{"compound": "amorphous Zn–As–Te (21 at.% Zn, 38 at.% As and 41 at.% Te)", "method": "ML-r2SCAN with HSE06's shift", "remark": "a learned potential made the glass; this method failed a lab check", "estimated Tauc gap [eV]": 0.84}